ML-r2SCAN+rVV10 predicts that Pm3̄n W (110) on top of F4̄3m SiC (110) (remark: this method failed a lab check) has an ideal work of separation (W_sep) of 4.55 J m-2. ML-r2SCAN meta-GGA gives a (0001)-oriented surface of Rb₂Ca(SeO₄)₂ in R3̄m, No. 166 (from the bulk band edges) an ionization energy of 5.56 eV. ML-HSE06+D3 gives (C₃PN₃BrF₇)(C₃PN₃F₈)₃ in P1, No. 1 an estimated VBM–CBM gap of 5.43 eV. ML-r2SCAN meta-GGA gives YRh6Ge4 in P-6m2 a room-temperature resistivity of 30.5 μΩ·cm. ML-r2SCAN+rVV10 gives glassy Al–Y–Mg–O–N (22.9 at.% Al, 14.5 at.% Y, 6.6 at.% Mg, 42.6 at.% O and 13.4 at.% N) (remark: a learned potential made the glass) an E-modulus of 132 GPa. ML-r2SCAN meta-GGA predicts that a neutral missing nitrogen atom (v_{N}) in C₆H₁₇GeN₃S₃ in P1̄, No. 2 (N-rich limit) has a formation energy E_f of 1.82 eV. ML-HSE06 hybrid DFT predicts that the (10-1) surface of WSe4 in C2/c (from the bulk band edges) has an ionization energy of 5.16 eV. ML-r2SCAN+rVV10 with HSE06 band edges predicts that the Pbcm PbO (100)/P6₃mc BeO (101̄0) heterointerface has a VBO (PbO relative to BeO) of 2.94 eV. ML-r2SCAN+rVV10 with HSE06 band edges predicts that the interface between Ir (111) and BP (110) (zinc blende type) has an electron injection barrier of 1.44 eV. ML-r2SCAN+rVV10 gives Mo(110) on VSi2(11−21) (C40 structure) (remark: this method failed a lab check) a separation work of 4.57 J m-2. ML-r2SCAN meta-GGA gives Be₃MgPa₂N₆ in C2/m, No. 12 an electron effective mass of 1.73 m0. ML-r2SCAN with HSE06's shift gives amorphous Si65Ca35 oxynitride with 32% N (remark: a learned potential made the glass; this method failed a lab check) an estimated optical band gap (Tauc) of 5.33 eV. ML-r2SCAN meta-GGA predicts that OsMnFe6 in R-3m has an intraband plasma frequency of 3.86 eV. ML-HSE06 hybrid DFT gives Hg₄Se₃S in P4̄m2, No. 115 an estimated VBM–CBM gap of 0.00 eV. ML-r2SCAN meta-GGA predicts that the As_Zr–Zr_As double antisite in zirconium diarsenide (ZrAs₂) in Pnma, No. 62 (charge: 0) has an energy required to interchange two atoms on nearby lattice sites of 3.65 eV. ML-r2SCAN+rVV10 predicts that C₇H₈O₂ in P2₁/c, No. 14 has a hole effective mass mp* of 6.6 m0. ML-r2SCAN meta-GGA gives glassy Si–P–Hf–B–O (20.2 at.% Si, 6.2 at.% P, 4.2 at.% Hf, 2 at.% B and 67.4 at.% O) (remark: a learned potential made the glass) a total dielectric constant (electronic + ionic) of 4.84. ML-r2SCAN+rVV10 gives Fr₃TaTe₄ in Pnma, No. 62 an enthalpy of formation of -1.00 eV atom⁻¹. ML-HSE06 hybrid DFT gives S on N's site in Sr3NI3 in C2/m (remark: further charges may be stable) an ε(1+/0) − Ev of 2.98 eV. ML-r2SCAN+rVV10 predicts that a neutral missing selenium atom (v_{Se}) in Li₃TaSe₄ in P4̄3m, No. 215 (Se-rich limit) has a formation energy E_f of 3.99 eV. ML-r2SCAN+U+rVV10 gives C2H14Mn2N2S10P2 in P1 an electron effective mass of 2.9 m0. ML-r2SCAN meta-GGA predicts that ScPd₅ in R32, No. 155 has an enthalpy of formation of -0.55 eV atom⁻¹. ML-r2SCAN meta-GGA predicts that Y3SbO6 in R3 has an estimated VBM–CBM gap of 3.12 eV. ML-r2SCAN meta-GGA predicts that Hf₅C₄ in I4/m, No. 87 has a bulk modulus K of 206 GPa.